Estimates for ideal, clean interfaces

Task: estimate the ML-r²SCAN+rVV10 result for a fcc Pt(100)/rhombohedral RbHoO2(10-11) junction (remark: this method failed a lab check: work of separation).
Answer: W_sep 0.83 J/m2